Estimates for ideal, clean interfaces

Formula  Method  Remark  Work of separation [J/m2]
tetragonal Zr₃Te(100)/hexagonal Tb(101̄0) interface  ML-estimated r2SCAN+rVV10  -  2.5
Fd-3m ZrW2(110) on Fm-3m Cs2PbCl6(110)  ML-estimated r2SCAN+rVV10  this method failed a lab check: work of separation  2
β′-NbRu(101)/tetragonal Nb₅Te₄(110) interface  ML-estimated r2SCAN+rVV10  -  2.3
fcc Cu(111)/monoclinic Cu₂SiS₃(010) interface  ML-estimated r2SCAN+rVV10  this method failed a lab check: work of separation  1.4
hexagonal AuSn(101̄0)/tetragonal Sr₂TiO₄(110) interface  ML-estimated r2SCAN+rVV10  this method failed a lab check: work of separation  0.6
orthorhombic ScAlN₂(010) [wurtzite (10-10)]/SiO₂(100) (P4₁2₁2) interface  ML-estimated r2SCAN+rVV10  -  3.5
tetragonal CuAu(101)/monoclinic V₂O₅(001) interface  ML-estimated r2SCAN+rVV10  this method failed a lab check: work of separation  0.7
tetragonal Ti₅Te₄(110)/C15 YRh₂(100) interface  ML-estimated r2SCAN+rVV10  -  1.8